Surrogate-model predictions

P4/mmm BaNb7O9(001) on I-4 Zr3Te(100) by ML-predicted r2SCAN+rVV10 -> work of separation 2.06 J/m²
CuAu(101) on Al2O3(0001) (corundum structure) by ML-predicted r2SCAN+rVV10 (remark: this method failed a lab check: a work of adhesion's change between two substrates) -> work of separation 1.19 J/m²
AuZn (110) [Pm-3m] on a TlBiTe2 (0001) [R-3m] substrate by ML-predicted r2SCAN+rVV10 (remark: this method failed a lab check: work of separation) -> work of separation 0.65 J/m²
Cr5B3 (112) [I4/mcm] on a CaPtO3 (010) [Cmcm] substrate by ML-predicted r2SCAN+rVV10 (remark: this method failed a lab check: work of separation) -> work of separation 4.99 J/m²
B6P (01-12) [R-3m] on an AlP (110) [F-43m] substrate by ML-predicted r2SCAN+rVV10 -> work of separation 2.36 J/m²
NiTe2 (0001) [P-3m1] on a MoSe2 (0001) [P63/mmc] substrate by ML-predicted r2SCAN+rVV10 (remark: this method failed a lab check: work of separation) -> work of separation 0.34 J/m²
YNi2 (111) [Fd-3m] on an YbPd (111) [Pm-3m] substrate by ML-predicted r2SCAN+rVV10 -> work of separation 3.37 J/m²
Ce(111) on TiSi(110) (FeB structure) by ML-predicted r2SCAN+rVV10 (remark: this method has passed no lab check, and failed one on pairs that react) -> work of separation 2.54 J/m²
YB12 (111) [Fm-3m] on a MgAl2Se4 (0001) [R-3m] substrate by ML-predicted r2SCAN+rVV10 (remark: this method failed a lab check: work of separation) -> work of separation 0.26 J/m²
P4/mmm NbRu(101) on Cmc21 MoP2(010) by ML-predicted r2SCAN+rVV10 -> work of separation 3.09 J/m²
BaTe2 (112) [I4/mcm] on a Ca4Bi2O (001) [I4/mmm] substrate by ML-predicted r2SCAN+rVV10 -> work of separation 0.49 J/m²
Pm-3n W(111) on P4/nmm ZrSiSe(001) by ML-predicted r2SCAN+rVV10 -> work of separation 1.97 J/m²
InP (110) [F-43m] on a TiS3 (001) [P21/m] substrate by ML-predicted r2SCAN+rVV10 -> work of separation 0.27 J/m²
V3B2 (100) [P4/mbm] on a VB (010) [Cmcm] substrate by ML-predicted r2SCAN+rVV10 -> work of separation 6.79 J/m²
Hf2Te (001) [C2/m] on an ErMg (100) [Pm-3m] substrate by ML-predicted r2SCAN+rVV10 -> work of separation 1.77 J/m²
Mg (10-10) [P63/mmc] on an InGaN2 (100) [Pmc21] [wurtzite (11-20)] substrate by ML-predicted r2SCAN+rVV10 (remark: this method failed a lab check: work of separation) -> work of separation 2.08 J/m²